rubidium indium diselenide in I-42d, tetragonal, rubidium self-interstitial | ML-r2SCAN+rVV10 with HSE06 band edges (remark: further charges may be stable) | trap level Et − Ev (0/+) 2.2 eV
palmierite-type barium orthovanadate, chlorine dopant on an oxygen site | ML-r2SCAN with HSE06 band edges (remark: further charges may be stable) | trap level Et − Ev (0/+) 3.5 eV
monoclinic zinc tungstate, tungsten self-interstitial | ML-r2SCAN with HSE06 band edges (remark: further charges may be stable) | trap level Et − Ev (0/+) 3.7 eV
Mo₂O₄(P₂O₇) in Pnma, orthorhombic, rhenium dopant on a molybdenum site | ML-r2SCAN with HSE06 band edges (remark: further charges may be stable) | trap level Et − Ev (0/+) 2.5 eV
Mg₂HfO₄ in C2/m, monoclinic, aluminum dopant on a magnesium site | ML-r2SCAN with HSE06 band edges (remark: further charges may be stable) | trap level Et − Ev (0/+) 5.0 eV
chalcopyrite magnesium germanium arsenide, sulfur dopant on an arsenic site | ML-r2SCAN with HSE06 band edges (remark: further charges may be stable) | trap level Et − Ev (0/+) 0.9 eV
chalcopyrite silver indium telluride, tin dopant on an indium site | ML-r2SCAN+rVV10 with HSE06 band edges (remark: further charges may be stable) | trap level Et − Ev (0/+) 0.8 eV
barium azide in P2₁/m, monoclinic, interstitial hydrogen | ML-HSE06 (remark: further charges may be stable) | trap level Et − Ev (0/+) 2.4 eV
Cu₂ZnSiTe₂S₂ in C2, monoclinic, niobium dopant on a copper site | ML-r2SCAN with HSE06 band edges (remark: further charges may be stable) | trap level Et − Ev (0/+) 0.9 eV
RbAgSe4 in P212121, F on Se's site | ML-DD-RSH-CAM (remark: further charges may be stable) | trap level Et − Ev (0/+) 0.6 eV
BeGa₂GeN₄ in I-42m, tetragonal, germanium-on-gallium antisite defect | ML-r2SCAN with HSE06 band edges (remark: further charges may be stable) | trap level Et − Ev (0/+) 3.8 eV
Ca₂ZrO₄ in Pbam, orthorhombic, lanthanum dopant on a calcium site | ML-r2SCAN with HSE06 band edges (remark: further charges may be stable) | trap level Et − Ev (0/+) 5.0 eV
YBi₃O₆ in R-3, rhombohedral, yttrium self-interstitial | ML-HSE06 (remark: further charges may be stable) | trap level Et − Ev (0/+) 2.7 eV
Ga₄GeSb₂S in I-42m, tetragonal, phosphorus dopant on a gallium site | ML-r2SCAN+rVV10 with HSE06 band edges (remark: further charges may be stable) | trap level Et − Ev (0/+) 0.5 eV
Be₂Pb₂AsP₃ in C2, monoclinic, interstitial hydrogen | ML-DD-RSH-CAM (remark: further charges may be stable) | trap level Et − Ev (0/+) 0.6 eV
Tl3NbO4 in Imm2, interstitial Nb | ML-HSE06 (remark: further charges may be stable) | trap level Et − Ev (0/+) 2.7 eV
Sb2S3 in C2/m, Mo on Sb's site | ML-r2SCAN+rVV10 with HSE06 band edges (remark: further charges may be stable) | trap level Et − Ev (0/+) 0.6 eV
zinc metastannate in R-3, rhombohedral, fluorine dopant on an oxygen site | ML-r2SCAN with HSE06 band edges (remark: further charges may be stable) | trap level Et − Ev (0/+) 3.3 eV
Zn₂Ni₃SbO₈ in P4₃32, cubic, nitrogen dopant on an oxygen site | ML-r2SCAN (remark: further charges may be stable) | trap level Et − Ev (0/+) 0.4 eV
BiInS₃ in Ama2, orthorhombic, vacant sulfur site | ML-HSE06 (remark: further charges may be stable) | trap level Et − Ev (0/+) 1.7 eV
calcium hexafluoroplatinate in R-3, rhombohedral, vacant fluorine site | ML-r2SCAN with HSE06 band edges (remark: further charges may be stable) | trap level Et − Ev (0/+) 1.3 eV
BaSr₂GaO₄F in I4/mcm, tetragonal, nitrogen dopant on an oxygen site | ML-r2SCAN with HSE06 band edges (remark: further charges may be stable) | trap level Et − Ev (0/+) 1.6 eV
MgHgSe₂ in Cm, monoclinic, magnesium-on-mercury antisite defect | ML-r2SCAN+rVV10 with HSE06 band edges (remark: further charges may be stable) | trap level Et − Ev (0/+) 0.0 eV
C4H5AgAs2 in P21/c, H vacancy | ML-HSE06 (remark: further charges may be stable) | trap level Et − Ev (0/+) 0.4 eV
Bi₂SnS₄ in Pnma, orthorhombic, bismuth-on-tin antisite defect | ML-DD-RSH-CAM (remark: further charges may be stable) | trap level Et − Ev (0/+) 1.2 eV
Hg4BeSe5 in I-4, N on Se's site | ML-r2SCAN+rVV10 with HSE06 band edges (remark: further charges may be stable) | trap level Et − Ev (0/+) 0.1 eV
Sr₂LaScO₅ in P2₁2₁2₁, orthorhombic, zirconium dopant on a lanthanum site | ML-r2SCAN with HSE06 band edges (remark: further charges may be stable) | trap level Et − Ev (0/+) 4.6 eV
SrHfN₂ in R-3m, rhombohedral, interstitial hydrogen | ML-r2SCAN with HSE06 band edges (remark: further charges may be stable) | trap level Et − Ev (0/+) 1.2 eV
Ag2InAlSe4 in I-4, interstitial H | ML-r2SCAN+rVV10 with HSE06 band edges (remark: further charges may be stable) | trap level Et − Ev (0/+) 1.4 eV
CaGa₂As₂ in R-3m, rhombohedral, oxygen dopant on an arsenic site | ML-HSE06 (remark: further charges may be stable) | trap level Et − Ev (0/+) 0.0 eV
CuMgO₂ in R-3m, rhombohedral, oxygen self-interstitial | ML-HSE06 (remark: further charges may be stable) | trap level Et − Ev (0/+) 0.4 eV
Ba3(PO4)2 in R-3m, Y on Ba's site | ML-HSE06 (remark: further charges may be stable) | trap level Et − Ev (0/+) 5.9 eV